Machine-learning estimates, not calculations

{"formula": "ZnS", "sg": "F-43m", "case": "Ga migration by the interstitial mechanism, zinc-blende, charge +1", "xc": "ML-predicted HSE06 hybrid DFT", "migration barrier [eV]": 1}
{"formula": "tetragonal ZrO2", "sg": "P42/nmc, tetragonal", "case": "selenium hopping between interstitial positions, net charge +4", "xc": "estimated r2SCAN meta-GGA", "migration barrier [eV]": 2.18}
{"formula": "monoclinic HfO2", "sg": "P21/c", "case": "vacancy of Hf next to a vacancy of Hf", "xc": "ML-estimated HSE06 hybrid DFT", "pairing energy ((V(Hf)–V(Hf))′′′′′′′′ formed from V(Hf)′′′′ + V(Hf)′′′′, positive if bound) [eV]": -1.76}
{"formula": "Sc2O3", "sg": "Ia-3", "case": "Br migration by the interstitial mechanism, bixbyite, charge +1", "xc": "estimated r2SCAN meta-GGA", "migration barrier [eV]": 1.59}
{"formula": "zinc blende GaSb", "sg": "F-43m, cubic", "case": "vacancy-mediated scandium diffusion on the gallium sublattice, triply negative", "xc": "ML-predicted r2SCAN meta-GGA", "migration barrier [eV]": 1.88}
{"formula": "diamond-cubic Ge", "sg": "Fd-3m", "case": "S on Ge's site next to Te on Ge's site", "xc": "estimated HSE06 hybrid DFT", "pairing energy ((S(Ge)–Te(Ge))^•• formed from S(Ge)^× + Te(Ge)^••, positive if bound) [eV]": 1.47}
{"formula": "cubic Y2O3", "sg": "Ia-3, cubic", "case": "As(Y)-Ca(Y)", "xc": "ML-predicted HSE06 hybrid DFT", "remark": "shallow levels aren't counted", "(−/3−) charge transition level above the VBM [eV]": 4.44}
{"formula": "diamond cubic Si", "sg": "Fd-3m, cubic", "case": "C(Si)-Si(i)", "xc": "estimated HSE06 hybrid DFT", "pairing energy (Fermi energy at the valence band edge, positive if bound) [eV]": 0.77}
{"formula": "h-BN", "sg": "P63/mmc, hexagonal", "case": "Ag(B)-I(N)", "xc": "ML-predicted HSE06 hybrid DFT", "remark": "shallow levels aren't counted", "(+/0) charge transition level below the CBM [eV]": 2.93}
{"formula": "4H-SiC", "sg": "P63mc, hexagonal", "case": "F(i)-K(i)", "xc": "ML-HSE06 hybrid DFT", "remark": "shallow levels aren't counted", "(2+/0) charge transition level above the VBM [eV]": 0.55}
{"formula": "InGaZnO4", "sg": "P2/m", "case": "interstitial Na next to interstitial O, an ordered alloy", "xc": "ML-HSE06 hybrid DFT", "remark": "shallow levels aren't counted", "(2+/+) charge transition level above the VBM [eV]": 0.29}
{"formula": "Si2N2O", "sg": "Cmc21", "case": "Cl migration by the vacancy mechanism, orthorhombic, on N's site, paired with a vacancy of N, charge +3", "xc": "ML-r2SCAN meta-GGA", "migration barrier [eV]": 4.37}